Surrogate-model predictions (not first-principles results):

## Cs2Zn5Sn3SbP7 [Pm, No. 6], at 300 K
ML-r2SCAN meta-GGA results
median mean free path Λ of thermal energy carriers: 35.4 nm